formula & space group & system & functional & remark & result \\
\hline
Al15Co12In5La8 & P2_1/m & - & ML-r²SCAN & - & ρ(300 K) 142 micro-ohm cm \\
amorphous Al47Zn27Ba18Si8 oxide & - & - & ML-r2SCAN+rVV10 & a learned potential made the glass & volumetric mass density 4.0 g/cc \\
MgF3 & P42/mnm & - & ML-r2SCAN+U & - & hole effective mass 6 m0 \\
Cd2BeTe3 & P42/mnm & (101) surface & ML-r2SCAN+rVV10 & - & ionisation energy 5.6 eV \\
amorphous Ba56Si44 oxide & - & - & ML-r2SCAN+rVV10 & a learned potential made the glass & volumetric mass density 4.5 g/cc \\
Sr(001)/rutile-type SnO2(110) stack & - & - & ML-r2SCAN+rVV10 with HSE06 band edges & - & n-type Schottky barrier height -0.7 eV \\
BaFe2H16Mg4Sr & P-3m1 & - & ML-r²SCAN & - & static relative permittivity 14 \\
BO3Y & C2/c & point defect H_i & an ML model of the study of a defect (r2SCAN, against HSE06's band edges) & further charges may be stable & ΔE_f of the defect at midgap under optimal growth conditions for its formation 1.8 eV \\
a-Ge44As8Te32Se16 (at.%) & - & - & ML-r2SCAN+rVV10 & a learned potential made the glass & volumetric mass density 5.2 g/cc \\
Cl6Cs2InTl & Fm-3m & - & ML-HSE06 & - & optical permittivity ε_opt 3.1 \\
junction between β-Ga1.5In0.5O3 and β-Ga1.5Al0.5O3 grown on β-Al1.25In0.5Ga0.25O3(−201) & - & - & an ML model of a dielectric-dependent hybrid with spin–orbit coupling & this method failed a lab check & conduction band discontinuity ΔE_c (positive if higher in β-Al0.5Ga1.5O3) 0.4 eV \\
CrPtRu7Si6Zr4 & Amm2 & - & ML-r²SCAN & - & estimated E_gap 0.0 eV \\
NaTe2 & I-42d & (110) face, from the bulk band edges & ML-HSE06 & - & ionisation energy 5.1 eV \\
MnAuSe2 & R-3m & - & ML-r²SCAN & - & shear modulus G 15 GPa \\
CdHgMg2Se4 & Pmn2_1 & (010) face & ML-r²SCAN & - & ionisation energy 6.3 eV \\
CdCs2F4 & Cmmm & - & ML-r²SCAN & - & effective mass of electrons 0.5 m0 \\
AsSeTe & C2/m & - & ML-r²SCAN & - & estimated E_gap 0.2 eV \\
SnTa–HfO2 interface, interfacial oxygen 2 nm⁻² & - & - & ML-r²SCAN & a learned potential made the glass; this method failed a lab check & gate electrode EWF 4.4 eV \\
CdCl2 bilayer & - & - & ML-r2SCAN+rVV10 & this method failed a lab check & reversible work of separation per unit interface area 0.18 J/m2 \\
NiSnZn & F-43m & point defect Vac_Zn^{0}, Zn-rich conditions & ML-r²SCAN & - & defect formation energy 1.2 eV \\
junction between Ge0.78125Si0.21875 and Ge0.96875Si0.03125 grown on Ge(001) & - & - & ML-HSE06 with spin–orbit coupling & this method failed a lab check & valence band discontinuity ΔE_v (positive if higher in Si0.21875Ge0.78125) -0.1 eV \\
junction between MgSe0.0625S0.9375 and Al0.125Ga0.875As0.8125Sb0.1875 grown on In0.375Al0.625As(001) & - & - & ML-HSE06 with spin–orbit coupling & this method failed a lab check & conduction band discontinuity ΔE_c (positive if higher in Al0.125Ga0.875As0.8125Sb0.1875) -0.6 eV \\
HfAl4C4 & P-3m1 & Al migration by the interstitial mechanism, path: the easiest & ML-r2SCAN on a learned potential's paths & - & activation barrier for hopping 1.2 eV \\
CoPO4 & Pca21 & - & ML-r2SCAN+U & - & hole effective mass 10 m0 \\